| Crystal | Space group | Functional | Result |
|---|---|---|---|
| C10H10Cl2N6O2Zn | P21/m | ML-HSE06 | predicted Eg 3.63 eV |
| monoclinic HgTlAlZrCl₈ | Cc | ML-r²SCAN+rVV10 | average electron effective mass 7.9 m0 |